Estimates from a network trained on simulations for real and hypothetical materials (not simulated directly):

ML-DFT-r2SCAN gives tetragonal InIr₂Sc₃ [P4/mmm] a solar absorptance αs (opaque) of 44.1 %. ML-DFT-r2SCAN gives orthorhombic LaAu₃GePt [Imm2] a solar absorptance αs (opaque) of 43.4 %. ML-DFT-r2SCAN gives monoclinic La₆C₂Te₃S [C2/m] a solar absorptance αs (opaque) of 69.1 %. ML-r²SCAN+rVV10 predicts that orthorhombic MnSbTe₃ [Pnma] has a solar absorptance αs (opaque) of 53.3 %. ML-DFT-r2SCAN predicts that tetragonal ordered AlMo₀.₅W₀.₅ [I4/m] has a solar absorptance αs (opaque) of 45.3 %. ML-DFT-r2SCAN gives Ca8Co2NiOs3Ru [C2/m] a solar absorptance αs (opaque) of 48.9 %. ML-DFT-r2SCAN gives cubic AlPtCo₂ [F-43m] a solar absorptance αs (opaque) of 38.7 %. ML-DFT-r2SCAN gives rhombohedral Pa₂O₄F [R-3m] a solar absorptance αs (opaque) of 81.3 %.